{"compound": "CsK3Sc4Te12Zn4", "space_group": "R3m, #160", "method": "ML-HSE06", "estimated VBM–CBM gap [eV]": 1.13}
{"compound": "NO5ScY2Zr", "space_group": "R3m, #160", "method": "ML-HSE06", "estimated VBM–CBM gap [eV]": 3.91}
{"compound": "C6Ca3Sr3Ta2", "space_group": "P6_3/m, #176", "method": "ML-HSE06", "estimated VBM–CBM gap [eV]": 0.12}
{"compound": "BrGe3H3N2", "space_group": "P2_1/c, #14", "method": "ML-HSE06", "estimated VBM–CBM gap [eV]": 2.94}
{"compound": "K7CeGa2H2S7", "space_group": "P21", "method": "ML-HSE06", "estimated VBM–CBM gap [eV]": 3.56}
{"compound": "Ge3S8Si", "space_group": "C2/c, #15", "method": "ML-HSE06", "estimated VBM–CBM gap [eV]": 2.98}
{"compound": "Ca4La14MgS26", "space_group": "Pnma, #62", "method": "ML-HSE06+D3", "estimated VBM–CBM gap [eV]": 2.11}
{"compound": "C6Cs2HgMnN6", "space_group": "Fm-3m, #225", "method": "an ML model of an optimally tuned hybrid with spin-orbit coupling", "estimated VBM–CBM gap [eV]": 5.63}
{"compound": "MoNa2O8PY", "space_group": "Ibca, #73", "method": "ML-DD-RSH-CAM with spin-orbit coupling", "estimated VBM–CBM gap [eV]": 8.29}
{"compound": "In4LiS8Sc", "space_group": "R3m, #160", "method": "ML-GW (G0W0 from r2SCAN)", "estimated VBM–CBM gap [eV]": 2.06}
{"compound": "Rb3Sr3HfZn3F19", "space_group": "Aea2", "method": "ML-HSE06", "estimated VBM–CBM gap [eV]": 7.30}
{"compound": "NdBi2O4I", "space_group": "P4/mmm", "method": "ML-HSE06", "remark": "4f levels left out", "estimated VBM–CBM gap [eV]": 2.06}
{"compound": "CuInSSe", "space_group": "I2_12_12_1, #24", "method": "ML-DD-r2SCANH with spin-orbit coupling", "estimated VBM–CBM gap [eV]": 0.85}
{"compound": "RbMgRhF6", "space_group": "Imma", "method": "ML-HSE06", "estimated VBM–CBM gap [eV]": 3.65}
{"compound": "CoO13SbSn2W2Y2", "space_group": "C2/c, #15", "method": "ML-HSE06", "estimated VBM–CBM gap [eV]": 2.35}
{"compound": "C36H26Cl2N2O8", "space_group": "P-1, #2", "method": "ML-HSE06", "estimated VBM–CBM gap [eV]": 2.88}
{"compound": "Bi2Cu2O5", "space_group": "Ibam", "method": "ML-DD-r2SCANH with spin-orbit coupling", "estimated VBM–CBM gap [eV]": 2.39}
{"compound": "CCa2Mg2Mo2N8P", "space_group": "Pm, #6", "method": "ML-HSE06", "estimated VBM–CBM gap [eV]": 0.35}
{"compound": "MnNb3P6Te2O24", "space_group": "P1", "method": "ML-HSE06", "estimated VBM–CBM gap [eV]": 1.72}
{"compound": "CrHf3Na4S8", "space_group": "R3m, #160", "method": "ML-HSE06", "estimated VBM–CBM gap [eV]": 0.00}
{"compound": "Ag2HgS2Se2Sn", "space_group": "C2, #5", "method": "ML-HSE06", "estimated VBM–CBM gap [eV]": 0.78}
{"compound": "Cl2Np", "space_group": "R-3m, #166", "method": "ML-HSE06", "estimated VBM–CBM gap [eV]": 0.15}
{"compound": "SrCaAg", "space_group": "Pnma", "method": "ML-HSE06", "estimated VBM–CBM gap [eV]": 0.00}
{"compound": "K4LiZn3F12", "space_group": "Im-3m", "method": "ML-HSE06", "estimated VBM–CBM gap [eV]": 0.00}
{"compound": "Cd2SSe2Zn", "space_group": "Imm2, #44", "method": "ML-DD-r2SCANH with spin-orbit coupling", "estimated VBM–CBM gap [eV]": 2.21}
{"compound": "S8Se5Sr4W3", "space_group": "Fm-3m, #225", "method": "ML-DD-r2SCANH with spin-orbit coupling", "estimated VBM–CBM gap [eV]": 1.98}
{"compound": "K2O4PtZn", "space_group": "Pca2_1, #29", "method": "ML-HSE06", "estimated VBM–CBM gap [eV]": 2.22}
{"compound": "C8H2Cl2N2O2", "space_group": "Pnma, #62", "method": "ML-G0W0 with spin-orbit coupling", "estimated VBM–CBM gap [eV]": 4.08}
{"compound": "AsMnO5", "space_group": "P-1, #2", "method": "ML-HSE06", "estimated VBM–CBM gap [eV]": 2.01}
{"compound": "Co2F30Fe3Tl5", "space_group": "I422, #97", "method": "ML-HSE06", "estimated VBM–CBM gap [eV]": 3.33}
{"compound": "Ga2H6Ru", "space_group": "R-3, #148", "method": "ML-HSE06", "estimated VBM–CBM gap [eV]": 3.21}
{"compound": "As2K2Se6U", "space_group": "C2/m, #12", "method": "ML-HSE06", "estimated VBM–CBM gap [eV]": 1.97}